Machine-learning estimates, not calculations

crystal	method	remark	result
Fm-3m Al(100) on I41/a CaZnF4(001)	ML-estimated r²SCAN+rVV10	this method failed a lab check: work of separation	work of separation (WoS) 0.76 J/m^2
Ti3AlN(110)/MoP(10-11) stack	ML-estimated r²SCAN+rVV10	-	work of separation (WoS) 4.89 J/m^2
Ta2C(01-11)/LaPd3(100) stack	ML-estimated r²SCAN+rVV10	-	work of separation (WoS) 3.83 J/m^2
PtSn(10-10)/TiN(100) stack	ML-estimated r²SCAN+rVV10	-	work of separation (WoS) 1.06 J/m^2
Pnma Ca2SiO4(010) on Pbca HfO2(011)	ML-estimated r²SCAN+rVV10	-	work of separation (WoS) 2.38 J/m^2
Mg(0001)/ZrSiO4(100) interface	ML-estimated r²SCAN+rVV10	this method failed a lab check: a work of adhesion's change between two substrates	interfacial cleavage energy 0.94 J/m^2
NdS(100)/BaNbO3(100) stack	ML-estimated r²SCAN+rVV10	-	work of separation (WoS) 2.39 J/m^2
NiSb(0001)/MoC(10-10) stack	ML-estimated r²SCAN+rVV10	-	work of separation (WoS) 3.91 J/m^2
FeSn(0001)/Ta(110) stack	ML-estimated r²SCAN+rVV10	-	work of separation (WoS) 4.47 J/m^2
NiSb(0001)/Ca4Bi2O(001) stack	ML-estimated r²SCAN+rVV10	this method failed a lab check: work of separation	work of separation (WoS) 1.5 J/m^2
I-42d CuGaS2(101) on R-3m BaNiF6(11-20)	ML-estimated r²SCAN+rVV10	-	work of separation (WoS) 0.66 J/m^2
AgInS2(110)/Rb2O(110) stack	ML-estimated r²SCAN+rVV10	-	work of separation (WoS) 1.16 J/m^2